ML estimates for real and hypothetical materials.

Zr₂AlSi [P2₁/m, No. 11] | ML-r²SCAN | shear modulus μ: 84 GPa
amorphous Hf84Nb11Si5 oxide | ML-r²SCAN with HSE06's shift (remark: a learned potential made the glass; this method failed a lab check) | estimated Tauc gap energy E_T: 4.51 eV
Au(111) on ThO2(111) (fluorite structure) | ML-r²SCAN+rVV10 (remark: this method failed a lab check) | W_sep: 0.76 J/m²
V-terminated VB₂(0001) (aluminium diboride type) covered by W(110) | ML-r²SCAN+rVV10 (remark: this method failed a lab check) | W_sep: 6.18 J/m²
amorphous ZrO₂ with a crystalline PtRu overlayer | ML-r²SCAN (remark: a learned potential made the glass; this method failed a lab check) | Φ_m,eff: 4.92 eV
MgIrAgIn [F-43m] | ML-r²SCAN | ρ(300 K): 8.2 micro-ohm cm
ZnAl₂GeN₄ [Pmn2₁, No. 31], (110) facet | ML-r²SCAN | ionisation energy: 5.68 eV
CaCeGeO₅ [C2/c, No. 15], at T = 300 K | ML-r²SCAN | κ_L (isotopically pure): 1.83 W/m-K
Ge(SO₃)₂ [P2₁/c, No. 14], Ga atom occupying a Ge lattice site (Ga(Ge)) | ML-r²SCAN with HSE06 band edges (remark: further charges may be stable) | (+1/0) CTL above the VBM: 1.32 eV
K₂CaThS₄ [P2/m, No. 10], (110) facet, from the bulk band edges | ML-HSE06 | ionisation energy: 5.29 eV
BaCuFe [Pnma, No. 62] | ML-r²SCAN | estimated band gap: 0.00 eV
Fm-3m NdSb(100) on I4/mmm Ba2ZnN2(001) | ML-r²SCAN+rVV10 with HSE06 band edges (remark: this method failed a lab check; 4f levels left out) | electron Schottky barrier: 0.52 eV
PbF₂(111) (fluorite type) covered by Ag(111) | ML-r²SCAN+rVV10 with HSE06 band edges | electron Schottky barrier: 2.25 eV
monolayer Bi2Te3 on Pb(100) | ML-r²SCAN+rVV10 | work per unit area to rigidly separate the interface: 0.39 J/m²
Sn₃₈.₅O₃₀.₈N₃₀.₈ glass | ML-r²SCAN+rVV10 (remark: a learned potential made the glass) | density (d): 6.37 g/cm^3
Sn₂₄.₁Ge₅.₈In₄.₁O₆₆ glass | ML-r²SCAN+rVV10 (remark: a learned potential made the glass) | Young's modulus E: 116 GPa
Zn₂TeSe [Pmc2₁, No. 26], (010) facet, from the bulk band edges | ML-r²SCAN+rVV10 | ionisation energy: 5.50 eV
HfZrSi₂ [Amm2, No. 38] | ML-r²SCAN | K_0: 156 GPa
Ag₂W₂S₇I₃O₆ [P-1, No. 2], neutral S monovacancy (V(S)), sulfur chemical potential at its upper limit | ML-HSE06 | ΔE_f: 0.63 eV
Mg3B2N4 [P-6], (10-10) surface | ML-r²SCAN | surface energy: 1.13 J/m²
film of VB₂ on BeTe(001) | ML-r²SCAN | interfacial energy σ: 1.94 J/m²
Ag2CdSiTe2S2 [Fmm2] | ML-HSE06 | estimated band gap: 1.02 eV
Cs3MgH5 [I4/mcm], Mn on Mg's site | ML-r²SCAN with HSE06 band edges (remark: further charges may be stable) | (0/−1) CTL above the VBM: 3.70 eV
KSr(NH2)3 [P21/c], (010) surface, from the bulk band edges | ML-HSE06 | ionisation energy: 4.30 eV
Y₆Mg₅Si₅I [P-6m2, No. 187] | ML-r²SCAN | shear modulus μ: 47.5 GPa
KPd₄F₁₂ [Im-3, No. 204] | ML-r²SCAN | plasma frequency: 2.62 eV
CaCu9Sn2 [P4/mmm] | ML-r²SCAN | plasma frequency: 5.59 eV
ScMg₂Pt [F-43m, No. 216] | ML-r²SCAN | K_0: 91 GPa
monolayer SnSe on Td-WTe2 | ML-r²SCAN+rVV10 | work per unit area to rigidly separate the interface: 0.35 J/m²
Fe11Al5 [Pm-3m], Fe migration by the vacancy mechanism, path: the easiest | ML-r²SCAN on a learned potential's paths | E_m: 0.64 eV
SiC:H glass (11 at.% Si, 77 at.% C and 12 at.% H, mass density 2.265 g cm⁻³) | ML-r²SCAN+rVV10 (remark: a learned potential made the glass) | formation energy per atom: 0.45 eV atom⁻¹
Al₂₄.₂Ca₁₉.₈O₅₆ glass | ML-r²SCAN+rVV10 (remark: a learned potential made the glass) | density (d): 2.93 g/cm^3